# Learned estimates of DFT results for real and hypothetical materials (not calculations)

[ML-HSE06] TlBa2LaF8 [R3, rhombohedral]: estimated VBM–CBM gap = 6.24 eV
[ML-HSE06] ordered Ti0.5Zr0.5S2 [P2/m, monoclinic]: estimated VBM–CBM gap = 0.96 eV
[ML-HSE06] Ni2InAlO5 [C2, monoclinic]: estimated VBM–CBM gap = 3.19 eV
[ML-HSE06] Pb15VS48 [P1, triclinic]: estimated VBM–CBM gap = 1.20 eV
[ML-HSE06] EuMnFeAs2 [I-4m2, tetragonal]: estimated VBM–CBM gap = 0.04 eV
[ML-HSE06] Ba2SnHg2 [Immm, orthorhombic]: estimated VBM–CBM gap = 0.00 eV
[ML-HSE06] SnZnF6 [P-1]: estimated VBM–CBM gap = 5.88 eV
[ML-HSE06] Ti2MnSeO6 [P21/c]: estimated VBM–CBM gap = 2.61 eV
[ML-HSE06] Ag4HgSi2S7 [Cc, monoclinic]: estimated VBM–CBM gap = 2.05 eV
[ML-HSE06] NaZn2GaTe4 [I-4]: estimated VBM–CBM gap = 1.89 eV
[ML-HSE06] RbGeBr3 [P21/m, monoclinic]: estimated VBM–CBM gap = 3.77 eV
[ML-DD-RSH-CAM with spin-orbit coupling] Sc2SiO5 [P21/c, monoclinic]: estimated VBM–CBM gap = 7.94 eV